{"compound": "MgYO2Cl", "space_group": "C2/m, No. 12", "method": "ML-DFT-r2SCAN", "electron effective mass m* [m₀]": 0.51}
{"compound": "C8H10ClNO3", "space_group": "P-1", "method": "ML-DFT-r2SCAN", "ε(0)": 4.18}